Surrogate-model predictions

{"formula": "film of CuAl(001) on ErMg(100)", "xc": "estimated r2SCAN+rVV10", "work of separation per unit area [J/m²]": 3.17}
{"formula": "film of TmIn3(100) on Mg2Sn(110)", "xc": "estimated r2SCAN+rVV10", "remark": "this method failed a lab check: work of separation", "work of separation per unit area [J/m²]": 1.37}
{"formula": "Pt(001)–TiSi(001) interface", "xc": "estimated r2SCAN+rVV10", "remark": "this method has passed no lab check, and failed one on pairs that react", "interface separation energy [J/m²]": 4.97}
{"formula": "film of ThGe(100) on hexagonal BN(0001)", "xc": "estimated r2SCAN+rVV10", "remark": "this method failed a lab check: work of separation", "work of separation per unit area [J/m²]": 0.4}
{"formula": "film of V2AlC(0001) on Ba5Ta4O15(0001)", "xc": "estimated r2SCAN+rVV10", "remark": "this method failed a lab check: work of separation", "work of separation per unit area [J/m²]": 1.64}
{"formula": "film of Mo2C(010) on Ca2Al2O5(010)", "xc": "estimated r2SCAN+rVV10", "remark": "this method failed a lab check: work of separation", "work of separation per unit area [J/m²]": 2.23}
{"formula": "film of CuCl(110) on BAs(110)", "xc": "estimated r2SCAN+rVV10", "work of separation per unit area [J/m²]": 0.73}
{"formula": "P63mc CdSe(10-10) on F-43m CdS(111)B", "xc": "estimated r2SCAN+rVV10", "work of separation per unit area [J/m²]": 0.72}
{"formula": "I4/mmm Gd2BiO2(001) on P63/mmc AuSn(0001)", "xc": "estimated r2SCAN+rVV10", "work of separation per unit area [J/m²]": 2.6}
{"formula": "film of K2Te(110) on AlInAs2(100) [zincblende (110)]", "xc": "estimated r2SCAN+rVV10", "work of separation per unit area [J/m²]": 0.59}
{"formula": "film of TmAu(100) on NbPd3(112)", "xc": "estimated r2SCAN+rVV10", "work of separation per unit area [J/m²]": 3.38}
{"formula": "film of BaNbO3(100) on NdOCl(001)", "xc": "estimated r2SCAN+rVV10", "remark": "this method failed a lab check: work of separation", "work of separation per unit area [J/m²]": 0.96}
{"formula": "film of Ho(10-10) on hexagonal BN(0001)", "xc": "estimated r2SCAN+rVV10", "remark": "this method failed a lab check: work of separation", "work of separation per unit area [J/m²]": 0.44}
{"formula": "film of YSi(010) on ZrPtGe(001)", "xc": "estimated r2SCAN+rVV10", "work of separation per unit area [J/m²]": 3.04}
{"formula": "film of Ba2NF(10-14) on SrMg2Sb2(0001)", "xc": "estimated r2SCAN+rVV10", "work of separation per unit area [J/m²]": 1.02}
{"formula": "film of TaB2(10-12) on CaGa2As2(11-20)", "xc": "estimated r2SCAN+rVV10", "remark": "this method failed a lab check: work of separation", "work of separation per unit area [J/m²]": 2.34}
{"formula": "film of Pt(111) on AgTcO4(112)", "xc": "estimated r2SCAN+rVV10", "remark": "this method failed a lab check: work of separation", "work of separation per unit area [J/m²]": 1.03}
{"formula": "film of Au(111) on SrAu2O4(110)", "xc": "estimated r2SCAN+rVV10", "remark": "this method failed a lab check: work of separation", "work of separation per unit area [J/m²]": 1.47}
{"formula": "P6222 TaGe2(0001) on I-42m Cu2HgSiTe4(001)", "xc": "estimated r2SCAN+rVV10", "remark": "this method failed a lab check: work of separation", "work of separation per unit area [J/m²]": 1.25}
{"formula": "I4/mcm Nb5Si3(101) on P21/c MoO2(10-1)", "xc": "estimated r2SCAN+rVV10", "work of separation per unit area [J/m²]": 2.65}
{"formula": "film of fcc Co(111) on AcH2(111)", "xc": "estimated r2SCAN+rVV10", "work of separation per unit area [J/m²]": 2.3}
{"formula": "P6/mmm TaB2(10-12) on P43212 ZnP2(001)", "xc": "estimated r2SCAN+rVV10", "remark": "this method failed a lab check: work of separation", "work of separation per unit area [J/m²]": 1.99}
{"formula": "film of V(100) on TaMoN(001)", "xc": "estimated r2SCAN+rVV10", "work of separation per unit area [J/m²]": 4.67}
{"formula": "film of ZrSi2(010) on HfGe2(010)", "xc": "estimated r2SCAN+rVV10", "work of separation per unit area [J/m²]": 4.13}
{"formula": "film of Ti5Si3(0001) on Si(111)", "xc": "estimated r2SCAN+rVV10", "remark": "this method failed a lab check: work of separation", "work of separation per unit area [J/m²]": 3.37}
{"formula": "film of NaF(100) on MgTe(10-10)", "xc": "estimated r2SCAN+rVV10", "work of separation per unit area [J/m²]": 0.48}
{"formula": "film of Pd4Se(001) on HfSiS(001)", "xc": "estimated r2SCAN+rVV10", "work of separation per unit area [J/m²]": 1.57}
{"formula": "film of Ti2O3(0001) on TmTl(100)", "xc": "estimated r2SCAN+rVV10", "work of separation per unit area [J/m²]": 2.9}
{"formula": "film of Ge(110) on CaP(10-10)", "xc": "estimated r2SCAN+rVV10", "work of separation per unit area [J/m²]": 1.69}
{"formula": "film of LuS(100) on LuIr2(111)", "xc": "estimated r2SCAN+rVV10", "work of separation per unit area [J/m²]": 3.01}
{"formula": "film of VP(10-10) on Cr3C(010)", "xc": "estimated r2SCAN+rVV10", "work of separation per unit area [J/m²]": 4.64}
{"formula": "film of FeCo(110) on Y5Si3(0001)", "xc": "estimated r2SCAN+rVV10", "work of separation per unit area [J/m²]": 3.16}